crystal, symmetry, functional, result
Sr2Sc4InSn12Pd17, P1, "ML-r2SCAN, quasi-harmonic to first order", mean linear thermal expansion coefficient at room temperature from r2SCAN 13.4 ×10⁻⁶ K⁻¹
3R-cuprous chromite, -, "ML-r2SCAN, quasi-harmonic to first order", mean linear thermal expansion coefficient at room temperature from r2SCAN 4.7 ×10⁻⁶ K⁻¹
Ni4IrO6, R-3c, ML-DFT-r2SCAN, average linear thermal expansivity at room temperature 8.9 ×10⁻⁶ K⁻¹
Mn6V5Cr2O18, C222, "ML-r2SCAN, quasi-harmonic to first order", mean linear thermal expansion coefficient at room temperature from r2SCAN 5.6 ×10⁻⁶ K⁻¹
Cd2Ni4SnSb, P4/mmm, "ML-r2SCAN, quasi-harmonic to first order", mean linear thermal expansion coefficient at room temperature from r2SCAN 18.6 ×10⁻⁶ K⁻¹
Zr3Ti3V4O2, P4132, "ML-r2SCAN, quasi-harmonic to first order", mean linear thermal expansion coefficient at room temperature from r2SCAN 7.6 ×10⁻⁶ K⁻¹
Zr2Co2Sc, P4/mbm, ML-DFT-r2SCAN, average linear thermal expansivity at room temperature 9.6 ×10⁻⁶ K⁻¹
Gd3BaO, F-43m, "ML-r2SCAN, quasi-harmonic to first order", mean linear thermal expansion coefficient at room temperature from r2SCAN 13.2 ×10⁻⁶ K⁻¹
Hf4CuBi2P4, C2/m, ML-r2SCAN+rVV10, average linear thermal expansivity at room temperature 9.9 ×10⁻⁶ K⁻¹
HfN2 (hafnium dinitride), P6/mmm, ML-DFT-r2SCAN, average linear thermal expansivity at room temperature 6.3 ×10⁻⁶ K⁻¹
Ca7SnSe8, F-43m, ML-DFT-r2SCAN, average linear thermal expansivity at room temperature 12.0 ×10⁻⁶ K⁻¹
MoGa, P213, ML-DFT-r2SCAN, average linear thermal expansivity at room temperature 8.8 ×10⁻⁶ K⁻¹